Rough figures, taken from calculations and perturbed at random

Q: What does approximate HSE06 give for the (Si_Hf–Ti_Hf) defect complex in m-hafnium oxide (remark: some electrons of Si_Hf–Ti_Hf(-3) may be the host's own)?
A: The trap level E_t − E_v (−2/−3) is 4.97 eV.

Q: What does approximate HSE06 give for Va_Ga in cubic gallium antimonide?
A: The trap level E_t − E_v (−2/−3) is -0.16 eV.

Task: estimate the approximate HSE06 result for the C–vacancy pair moving on the O sublattice in garnet YAG (q = 0).
Answer: energy barrier for three-dimensional migration 3.28 eV

Task: estimate the approximate HSE06 result for Ga on As's site next to Ga on As's site in zinc-blende GaAs [F-43m].
Answer: trap level E_t − E_v (+2/+1) -0.35 eV